Properties predicted by machine learning for possibly hypothetical materials (not calculations):

ML-r2SCAN+rVV10 with HSE06 band edges gives the Si-terminated La2SiO5(010) (X1 oxyorthosilicate type)–Ni(111) interface a Schottky barrier height for electrons of 2.36 eV.

ML-r2SCAN+U predicts that LiCo2F6 [R3, rhombohedral] has a shear modulus of elasticity of 31.0 GPa.

ML-DFT-r2SCAN predicts that KLi4Cr6O12 [P1, triclinic] has an ε_inf of 4.72.

ML-DFT-HSE06 gives K2Li2Mn4Ge2F17 [P-1, triclinic] a predicted energy gap of 4.87 eV.

ML-DFT-r2SCAN predicts that KLi2NbTi4O12 [C2, monoclinic] has a predicted energy gap of 3.29 eV.

ML-r2SCAN+rVV10 with HSE06 band edges predicts that Hf2N2S(0001) (P-3m1) deposited on CdSe(110) (F-43m) has a valence-band edge of Hf2N2S above that of CdSe of 0.05 eV.

ML-r2SCAN and r2SCAN+rVV10 gives Cd2SeS [P3m1] an ε_inf of 5.91.

ML-r2SCAN with HSE06's shift predicts that Ca0.42Si0.36Mg0.12Hf0.1O1.46 glass (remark: a learned potential made the glass; this method failed a lab check) has a predicted Eg (Tauc) of 6.02 eV.

ML-DFT-r2SCAN predicts that the (111) surface of Mn6CrO7 [P42/mmc] has an ionisation energy of 3.61 eV.

ML-r2SCAN+rVV10 predicts that the MoN(10−11) (δ-MoN type)–Au(001) interface (remark: this method failed a lab check) has an ideal work of separation (W_sep) of 2.52 J/m^2.

ML-r2SCAN+rVV10 gives Ga0.16Ge0.22Si0.08Se0.54 glass (remark: a learned potential made the glass) a ρ of 4.52 g cm⁻³.

ML-r2SCANh gives the V_O^× defect in BiZrTaO6 [P-31c, trigonal] (μ_O at the O-rich limit) a ΔEf of 5.15 eV.